Machine-learning estimates, not calculations

Crystal & Theory & Remark & Work of separation [J/m²] \\
\hline
Pt(100)/Pb$_2$O$_3$(10$\bar{2}$) junction & estimated r2SCAN+rVV10 & this method failed a lab check: work of separation & 1.69 \\
Y$_2$C$_3$(100)/Na(100) junction & estimated r2SCAN+rVV10 & - & 0.79 \\
Pm-3m ScPt3(110) on P63/mmc K3Bi(10-10) & estimated r2SCAN+rVV10 & this method failed a lab check: work of separation & 1.48 \\
BiTi$_8$O$_7$(010)/Rh$_2$P(100) junction & estimated r2SCAN+rVV10 & - & 3.43 \\
BaCu$_2$S$_2$(101)/hexagonal CdS(10$\bar{1}$0) junction & estimated r2SCAN+rVV10 & - & 1.08 \\
Mg(0001) on top of PdSi(011) & estimated r2SCAN+rVV10 & this method has passed no lab check, and failed one on pairs that react & 1.99 \\
Tl(0001) on top of Ta$_2$O$_5$(110) & estimated r2SCAN+rVV10 & this method failed a lab check: a work of adhesion's change between two substrates & 0.67 \\
ZrTe$_2$(0001)/LaYO$_3$(110) junction & estimated r2SCAN+rVV10 & this method failed a lab check: work of separation & 0.38 \\
ScB$_{12}$(111)/MnPS$_3$(001) junction & estimated r2SCAN+rVV10 & this method failed a lab check: work of separation & 1.01 \\
Co$_2$FeAl(100)/bcc W(110) junction & estimated r2SCAN+rVV10 & - & 5.18 \\
SrAg$_5$(10$\bar{1}$0)/Sb$_2$Te$_3$(0001) junction & estimated r2SCAN+rVV10 & this method failed a lab check: work of separation & 1.09 \\
Ta$_2$Ni(110)/Mg$_2$PN$_3$(100) junction & estimated r2SCAN+rVV10 & this method failed a lab check: work of separation & 2.22 \\
RuO$_2$(101)/BaS$_3$(100) junction & estimated r2SCAN+rVV10 & this method failed a lab check: work of separation & 0.74 \\
Mo(110) on top of CaMoO$_4$(112) & estimated r2SCAN+rVV10 & this method failed a lab check: a work of adhesion's change between two substrates & 1.38 \\
Pt$_3$Sn(111) on top of NaCl(001) & estimated r2SCAN+rVV10 & this method failed a lab check: a work of adhesion's change between two substrates & 0.39 \\
SrHBr(001)/PtAs$_2$(100) junction & estimated r2SCAN+rVV10 & - & 0.53 \\
Pd$_4$S(110)/TiW(100) [bcc (100)] junction & estimated r2SCAN+rVV10 & - & 4.91 \\
C2/m TaTe2(20-1) on P4/mmm CoPt(100) & estimated r2SCAN+rVV10 & - & 1.69 \\
Nb$_3$Ge(110)/Pd$_3$S(001) junction & estimated r2SCAN+rVV10 & - & 4.94 \\
Nb$_3$Si$_2$(100)/MgPd(110) junction & estimated r2SCAN+rVV10 & - & 2.66 \\
Pm-3m YB6(111) on Fm-3m Co2MnSn(100) & estimated r2SCAN+rVV10 & - & 3.32 \\
Cr(110) on LaPO4(001) (monazite structure) & estimated r2SCAN+rVV10 & this method failed a lab check: a work of adhesion's change between two substrates & 1.29 \\
Ca$_4$P$_2$O(001)/Y$_2$Ti$_2$O$_7$(100) junction & estimated r2SCAN+rVV10 & - & 1.02 \\
BeSe(110)/InTaO$_4$(110) junction & estimated r2SCAN+rVV10 & - & 1.65 \\
W$_2$C(010)/TiRu(100) junction & estimated r2SCAN+rVV10 & - & 5.02 \\
Cr$_2$AlC(0001)/Ag(100) junction & estimated r2SCAN+rVV10 & - & 3.03 \\
fcc Co(110)/HfS$_2$(0001) junction & estimated r2SCAN+rVV10 & this method failed a lab check: work of separation & 1.23 \\
SrTl(110)/cubic ZrO$_2$(110) junction & estimated r2SCAN+rVV10 & this method failed a lab check: work of separation & 1.32 \\
Ti(0001) on top of CaSnO$_3$(001) & estimated r2SCAN+rVV10 & this method failed a lab check: a work of adhesion's change between two substrates & 5.03 \\
NdHg(110)/ZrW$_2$(110) junction & estimated r2SCAN+rVV10 & - & 3.19 \\
LiGa(110)/Ir$_2$P(111) junction & estimated r2SCAN+rVV10 & - & 2.82 \\
Pm-3m LuMg(110) on F-43m CuI(110) & estimated r2SCAN+rVV10 & this method failed a lab check: work of separation & 1.5 \\